Surrogate-model predictions

formula	space group	case	functional	remark	result
3C-SiC	-	Ge_C-Si_i complex	ML-predicted HSE06	shallow levels aren't counted	transition level above valence band (+2/0) 2.14 eV
HfO2	Pca21	-3 state of P interstitial, polar orthorhombic	estimated r2SCAN	-	migration barrier 1.23 eV
α-Al2O3	-	vacant O site in the first coordination shell of the K interstitial	ML-predicted HSE06	-	complex binding energy, v_O(0) + K_i(+1) → v_O–K_i(+1) 0.97 eV
HfZrO4	Pc	extra Be atom between lattice sites next to Zn substituting for Hf, an ordered alloy	ML-estimated HSE06	-	complex binding energy with E_F at mid-gap 1.75 eV